Neural-network predictions for possibly hypothetical materials (not first-principles results):

Compound & Space group & System & Method & Remark & Donor level (+1/0) above E_v [eV] \\
\hline
lanthanum diarsenide (LaAs2) & P21/c & Se_As center & ML-DFT-HSE06 & further charges may be stable & 0.3 \\
Bi2Ba2O7 & Imma & Cl_O center & ML-DFT-HSE06 & further charges may be stable & 1.4 \\
Ag2Rb2SiS4 & C2/c & Sn_Si center & ML-DFT-HSE06 & further charges may be stable & 0.2 \\
Cd3BeSe4 & I-42m & Se on Cd's site & ML-r2SCAN+rVV10 with HSE06 band edges & further charges may be stable & 0.5 \\
K3BSe3 & I-42m & F_Se center & ML-DFT-HSE06 & further charges may be stable & 2.3 \\
LiPO3NH3 & P63 & H vacancy & ML-DFT-HSE06 & further charges may be stable & 1.3 \\
Tl4O4C & P21 & O_i center & ML-r2SCAN with HSE06 band edges & further charges may be stable & 0.5 \\
InGdTeO6 & P321 & O_i center & ML-DFT-HSE06 & further charges may be stable & 1.5 \\
Rb2ZnH4 & Pnma & Co on Zn's site & ML-r2SCAN with HSE06 band edges & further charges may be stable & 1.8 \\
chalcopyrite copper aluminum ditelluride & - & C_Cu center & ML-r2SCAN+rVV10 with HSE06 band edges & further charges may be stable & 0.5 \\
PdSe2O5 & C2/c & Cl_O center & ML-DD-RSH-CAM & further charges may be stable & 3.0 \\
Zn7MgO8 & Cm & Al_Mg center & ML-DFT-HSE06 & further charges may be stable & 2.8 \\
BaLa2O4 & Fd-3m & O vacancy & ML-DFT-HSE06 & further charges may be stable & 4.1 \\
MgCa5Te6 & C2/m & F_Te center & ML-r2SCAN+rVV10 with HSE06 band edges & further charges may be stable & 2.2 \\
beta-tin tetraborate & - & In_Sn center & ML-r2SCAN with HSE06 band edges & further charges may be stable & 1.3 \\
In6TeO12 & R-3 & H_i center & ML-DD-RSH-CAM & further charges may be stable & 4.0 \\
CuGePS & R3m & Mg_Cu center & ML-DFT-HSE06 & further charges may be stable & 0.6 \\
AlInP2 & P-4m2 & Zn_Al center & ML-DFT-HSE06 & further charges may be stable & 0.0 \\
Mg3LaK3BSb5 & C2/c & V_Sb center & ML-DD-RSH-CAM & further charges may be stable & 1.4 \\
Mg4TeSe3 & P-43m & Se_Mg center & ML-DFT-HSE06 & further charges may be stable & 0.8 \\
GaInAs2 & I-42d & Si_Ga center & ML-r2SCAN+rVV10 with HSE06 band edges & further charges may be stable & 0.8 \\
Mn2O5As & C2/c & Mn_As center & ML-DD-RSH-CAM & further charges may be stable & 0.2 \\
arsenic trisulfide (As2S3) & P-1 & Br_S center & ML-DFT-HSE06 & further charges may be stable & 1.2 \\
NdKS2 & R-3m & Mg_Nd center & ML-DFT-HSE06 & further charges may be stable; 4f levels left out & 0.7 \\
LaCuOS & P4/nmm & Mn on S's site & ML-DFT-HSE06 & further charges may be stable & 0.8 \\
Bi4Pt4Ti3 & I-42m & V_Pt center & ML-DFT-HSE06 & further charges may be stable & 0.4 \\
SnAs2 & Pnma & As_i center & ML-DFT-HSE06 & further charges may be stable & 0.5 \\
CuBiS2 & Pnma & Al_Cu center & ML-DFT-HSE06 & further charges may be stable & 1.3 \\
Ca4TeN4 & P42/nmc & N_Te center & ML-r2SCAN with HSE06 band edges & further charges may be stable & 0.5 \\
BaAl2O(BO3)2 & R32 & Gd on Ba's site & ML-DFT-HSE06 & further charges may be stable; 4f levels left out & 5.6 \\
ScAgO2 & R-3m & Zr_Sc center & ML-DD-RSH-CAM & further charges may be stable & 3.9 \\
PtZnF6 & R-3 & In_Zn center & ML-DFT-HSE06 & further charges may be stable & 2.9 \\